Machine-learning estimates for possibly hypothetical materials (not calculations).

ML-r2SCAN, quasi-harmonic to first order gives Hf₇Re₁₀ [P4/mmm, tetragonal] an average linear CTE at 300 K (r2SCAN) of 5.3 ppm/K.